Crystal & Method & Remark & Unrelaxed work of adhesion [J/m²] \\
\hline
Nb3Si on amorphous SiO2 & ML-r2SCAN meta-GGA & a learned potential made the glass & 1.42 \\
Mo3W–amorphous HfO2 interface & ML-r2SCAN meta-GGA & a learned potential made the glass & 2.75 \\
MnSb–amorphous Al2O3 interface, with 7 interfacial O atoms per nm² & ML-r2SCAN meta-GGA & a learned potential made the glass & 1.78 \\
crystalline Nb3YC4–amorphous HfSiO4 interface, with 4.5 interfacial O atoms per nm² & ML-r2SCAN meta-GGA & a learned potential made the glass & 1.97 \\
crystalline Ti3Zr–amorphous ZrO2 interface, with 4.5 interfacial O atoms per nm² & ML-r2SCAN meta-GGA & a learned potential made the glass & 4.16 \\
crystalline TlWN2–amorphous SiO2 interface & ML-r2SCAN meta-GGA & a learned potential made the glass & 0.58 \\
Ag3Hf–amorphous Al2O3 interface, with 7 interfacial O atoms per nm² & ML-r2SCAN meta-GGA & a learned potential made the glass & 3.36 \\
Bi3Nb–amorphous HfSiO4 interface & ML-r2SCAN meta-GGA & a learned potential made the glass & 0.14 \\
Nb3Ba on amorphous SiO2 & ML-r2SCAN meta-GGA & a learned potential made the glass & 2.15 \\
crystalline Ta3HfC4–amorphous Al2O3 interface & ML-r2SCAN meta-GGA & a learned potential made the glass & 1.44 \\
crystalline HfRuN2–amorphous Al2O3 interface & ML-r2SCAN meta-GGA & a learned potential made the glass & 1.71 \\
Mg3Ni–amorphous HfO2 interface & ML-r2SCAN meta-GGA & a learned potential made the glass & 1.81 \\